{"compound": "YIr6Al5", "space_group": "Immm", "method": "ML-r²SCAN", "R at λ = 633 nm [%]": 50.0}
{"compound": "Ba3Ti8V8FeSb6", "space_group": "P-3m1, no. 164", "method": "ML-r²SCAN", "R at λ = 633 nm [%]": 49.5}
{"compound": "Ti5Ru4Ag", "space_group": "P4/mmm, no. 123", "method": "ML-r²SCAN", "R at λ = 633 nm [%]": 54.8}
{"compound": "Nb2Ni2Rh", "space_group": "P4/mbm, no. 127", "method": "ML-r²SCAN", "R at λ = 633 nm [%]": 54.0}